Estimates for ideal, clean interfaces

Rh(100) (Fm-3m)/Nb<sub>4</sub>O<sub>5</sub>(100) (P4<sub>2</sub>/nmc) junction / estimated r2SCAN+rVV10 / work of separation 4.62 J/m²
Cmcm Pd3S(001) on Pm-3m HfRu(100) / estimated r2SCAN+rVV10 / work of separation 5.03 J/m²
Hf<sub>2</sub>Te(100) (C2/m)/Ti<sub>3</sub>Ge(110) (I-4) junction / estimated r2SCAN+rVV10 / work of separation 2.39 J/m²
NiSi(001) (Pnma)/WP<sub>2</sub>(021) (Cmc2<sub>1</sub>) junction / estimated r2SCAN+rVV10 / work of separation 2.69 J/m²
TiC(100) (Fm-3m)/KSmS<sub>2</sub>(10-14) (R-3m) junction / estimated r2SCAN+rVV10 (remark: this method failed a lab check: work of separation) / work of separation 0.66 J/m²
Ag(110) (Fm-3m)/ThOSe(001) (P4/nmm) junction / estimated r2SCAN+rVV10 (remark: this method failed a lab check: work of separation) / work of separation 0.86 J/m²
Ta(110) (Im-3m)/ZrTe<sub>3</sub>(10-1) (P2<sub>1</sub>/m) junction / estimated r2SCAN+rVV10 / work of separation 2.44 J/m²
Cu<sub>2</sub>CdGeSe<sub>4</sub>(001) (I-42m)/LaAsTe(001) (Pnma) junction / estimated r2SCAN+rVV10 / work of separation 0.73 J/m²
Pt(111)/pseudobrookite-structured Ta<sub>3</sub>N<sub>5</sub>(011) stack / estimated r2SCAN+rVV10 (remark: this method failed its lab check) / work of separation 1.88 J/m²
MoO<sub>2</sub>(101) (P4<sub>2</sub>/mnm)/Ba<sub>5</sub>Ta<sub>4</sub>O<sub>15</sub>(0001) (P-3m1) junction / estimated r2SCAN+rVV10 (remark: this method failed a lab check: work of separation) / work of separation 0.66 J/m²
K(110)/fluorite-structured BaF<sub>2</sub>(111) stack / estimated r2SCAN+rVV10 (remark: this method failed a lab check: a work of adhesion's change between two substrates) / work of separation 0.3 J/m²
TlBiTe<sub>2</sub>(0001) (R-3m)/Te<sub>2</sub>O<sub>5</sub>(100) (P2<sub>1</sub>) junction / estimated r2SCAN+rVV10 / work of separation 0.63 J/m²
RbSmO<sub>2</sub>(0001) (R-3m)/Al<sub>2</sub>O<sub>3</sub>(0001) (R-3c) junction / estimated r2SCAN+rVV10 / work of separation 0.8 J/m²
Ta<sub>2</sub>AlC(0001) (P6<sub>3</sub>/mmc)/TaP(103) (I4<sub>1</sub>md) junction / estimated r2SCAN+rVV10 / work of separation 4.34 J/m²
SiTe<sub>2</sub>(01-11) (P-3m1)/ZrIr<sub>3</sub>(100) (Pm-3m) junction / estimated r2SCAN+rVV10 / work of separation 3.84 J/m²
SiTe<sub>2</sub>(0001) (P-3m1)/AgInO<sub>2</sub>(01-12) (R-3m) junction / estimated r2SCAN+rVV10 (remark: this method failed a lab check: work of separation) / work of separation 0.53 J/m²
LaPb<sub>3</sub>(111) (Pm-3m)/SrGa<sub>2</sub>Te<sub>4</sub>(010) (Cccm) junction / estimated r2SCAN+rVV10 (remark: this method failed a lab check: work of separation) / work of separation 0.63 J/m²
In(001) (I4/mmm)/Ba<sub>2</sub>Nb<sub>5</sub>O<sub>9</sub>(001) (P4/mmm) junction / estimated r2SCAN+rVV10 / work of separation 0.92 J/m²
BeF<sub>2</sub>(10-11) (P3<sub>1</sub>21)/RbI(110) (Fm-3m) junction / estimated r2SCAN+rVV10 / work of separation 0.43 J/m²
CoB(210) (Pnma)/YSi<sub>2</sub>(001) (I4<sub>1</sub>/amd) junction / estimated r2SCAN+rVV10 / work of separation 3.1 J/m²
LaMg(100) (Pm-3m)/Cs<sub>2</sub>TeBr<sub>6</sub>(100) (Fm-3m) junction / estimated r2SCAN+rVV10 (remark: this method failed a lab check: work of separation) / work of separation 1.43 J/m²
Ti<sub>3</sub>InN(111) (Pm-3m)/LaNi<sub>2</sub>(111) (Fd-3m) junction / estimated r2SCAN+rVV10 / work of separation 2.53 J/m²
HfTe<sub>5</sub>(010) (Cmcm)/SrMg<sub>2</sub>Bi<sub>2</sub>(0001) (P-3m1) junction / estimated r2SCAN+rVV10 (remark: this method failed a lab check: work of separation) / work of separation 0.36 J/m²
Zr3Al3C5(0001) (P63/mmc)/Rb2PtCl6(111) (Fm-3m) interface / estimated r2SCAN+rVV10 (remark: this method failed a lab check: work of separation) / work of separation 1.6 J/m²
V<sub>3</sub>B<sub>2</sub>(110) (P4/mbm)/Ti<sub>3</sub>AlC(110) (Pm-3m) junction / estimated r2SCAN+rVV10 / work of separation 5.53 J/m²
TiTc(100) (Pm-3m)/LiZn(111) (Fd-3m) junction / estimated r2SCAN+rVV10 / work of separation 2.63 J/m²
Ti(0001) (P6<sub>3</sub>/mmc)/Pd<sub>3</sub>B(001) (Pnma) junction / estimated r2SCAN+rVV10 / work of separation 4.5 J/m²
TiSi<sub>2</sub>(010) (Fddd)/VTc(110) (Pm-3m) junction / estimated r2SCAN+rVV10 / work of separation 4.26 J/m²
TbMg(111) (Pm-3m)/TiSi<sub>2</sub>(001) (Fddd) junction / estimated r2SCAN+rVV10 / work of separation 2.45 J/m²
ZrRh<sub>3</sub>(110) (Pm-3m)/TiRu(110) (Pm-3m) junction / estimated r2SCAN+rVV10 / work of separation 4.9 J/m²
C2/m CuAl(001) on I4/mmm HfH2(112) / estimated r2SCAN+rVV10 / work of separation 2.47 J/m²
Fm-3m AgBr(100) on Fm-3m Li2Se(110) / estimated r2SCAN+rVV10 / work of separation 0.73 J/m²